- Cu(111)/ReB<sub>2</sub>(10−10) (rhenium diboride type) stack: ML-r2SCAN+rVV10 (remark: this method failed a lab check) effective work of adhesion min(W<sub>sep</sub>, 2γ_metal) 3.85 J m-2